Learned estimates of DFT results for possibly hypothetical materials (not calculations)

Compound	Space group	Theory	Onset of direct absorption at 1 per μm [eV]
CdCrSiO5	#2	ML-r2SCAN+U shifted to the HSE06 gap	2.0
ordered Ga0.75Al0.25P	#215	ML-r2SCAN shifted to the HSE06 gap	2.8
Li2CuScN2	#115	ML-r2SCAN shifted to the HSE06 gap	2.7
K3Sr6Cu6Bi3As4	P21/c	ML-r2SCAN+rVV10 shifted to the HSE06 gap	1.2
ordered Cs0.25Rb0.5K0.25Au	#166	ML-r2SCAN shifted to the HSE06 gap	1.9
LuHO	#129	ML-r2SCAN shifted to the HSE06 gap	4.7
Si8P3H5	#15	ML-r2SCAN shifted to the HSE06 gap	2.4
Rb2AuBr5	#107	ML-r2SCAN+rVV10 shifted to the HSE06 gap	1.4
C15H12I2O2	#2	ML-r2SCAN+rVV10 shifted to the HSE06 gap	3.5
ordered Sr5MgSb2.5As1.5	#51	ML-r2SCAN shifted to the HSE06 gap+SOC	1.3
Cs2Na3TlBr6	#12	ML-r2SCAN+rVV10 shifted to the HSE06 gap	4.6
C9H8AgY5Sr3S2	#4	ML-r2SCAN+rVV10 shifted to the HSE06 gap	2.3
As2N6H10S	#14	ML-r2SCAN+rVV10 shifted to the HSE06 gap	4.9
Ca8As5I	I-4	ML-r2SCAN+rVV10 shifted to the HSE06 gap	2.4
BaSrBiSbO6	F-43m	ML-r2SCAN shifted to the HSE06 gap	4.0
C19H16N2O2S	#2	ML-r2SCAN+rVV10 shifted to the HSE06 gap	3.3
Mg2MnBr6	P-31m	ML-r2SCAN+U+rVV10 shifted to the HSE06 gap	5.2
KNiN	#64	ML-r2SCAN shifted to the HSE06 gap	1.9
Nd2MgPd2Ru2O10	Cmcm	ML-r2SCAN shifted to the HSE06 gap+SOC	1.6
Sr10Zn5Te3Mo2O30	I4/m	ML-r2SCAN shifted to the HSE06 gap	3.8
BaAg2Se2	#12	ML-r2SCAN+rVV10 shifted to the HSE06 gap	1.7
FeGa2O4	#91	ML-r2SCAN+U shifted to the HSE06 gap	3.5
LiTaWO6	P-421m	ML-r2SCAN shifted to the HSE06 gap	4.4
ordered Cs0.4Rb0.6H	#5	ML-r2SCAN+rVV10 shifted to the HSE06 gap	3.7